Estimates, from a fitted model

For each compound: ML-estimated linear thermal expansion coefficient [10⁻⁶/K]; ML-estimated bulk modulus [GPa]; ML-estimated energy of formation [eV per atom]; ML-estimated mean atomic volume [Å³]
Nd$_3$SbO$_7$ | 9 149 -3.20 14.2
yttrium barium gallium oxide Y$_{2.94}$Ba$_{0.06}$GaO$_6$ | 10 151 -3.53 13.5
beryllium iron oxide BeFe$_2$O$_4$ | 8 194 -2.08 9.6
S2AlC | 11 54 -0.57 16.9
strontium boride Sr$_3$B$_8$ | 8 111 -0.39 13.6
samarium cadmium molybdenum oxide Sm$_2$CdMo$_3$O$_{11}$ | 9 115 -2.55 13.5
Zn$_{10}$Ge$_3$O$_{16}$ | 3.7 124 -1.89 12.4
scandium zirconium fluoride ScZrF$_6$ | -0.1 56 -3.95 17.0
KEu(SeO4)2 | 16 43.6 -1.71 14.8
magnesium yttrium tin antimonide Mg$_{3.49}$Y$_{0.01}$Sn$_{0.6}$Sb$_{1.4}$ | 18 40.2 -0.42 26
CuIr intermetallic (Cmcm) | 10 234 0.07 13.1
zirconium nitride Zr$_6$N$_5$ (C2/m) | 7.3 217 -1.80 13.1
Fe$_2$N$_{0.658}$C$_{0.2358}$Sn$_{0.0262}$ | 17 181 -0.04 9.9
CeNi$_{13}$ intermetallic | 12 176 -0.14 12.1
Sb$_2$Br$_5$F$_{19}$ | 34 11.9 -1.44 17.6
Ca$_2$Cd$_3$P$_4$O$_{15}$ | 10 80 -2.57 12.4